Estimated by a model fitted to DFT

We ran ML-estimated HSE06 on a nearest-neighbor pair of interstitial F and a S_O substitution in monoclinic Ga2O3 and found that its binding energy when E_F lies at the conduction band's bottom is 0.25 eV. We ran ML-predicted HSE06 on a nearest-neighbor pair of a F atom at an interstitial site and a Si atom occupying a Mo site in bulk 2H-MoS2 and found that its binding energy (positive if they attract) (Fermi level at the conduction band's bottom) is -0.56 eV. We ran ML-estimated HSE06 on a single Ni interstitial directly beside P occupying one C site in C (Fd-3m) and found that its reaction energy gain for P_C(0) + Ni_i(-1) → P_C–Ni_i(-1) is 2.24 eV. When the B_Y-Mn_i complex in C-type Y2O3 is calculated with ML-HSE06, the binding energy (positive if they attract) (B_Y(0) + Mn_i(+2) → B_Y–Mn_i(+2)) is 1.41 eV.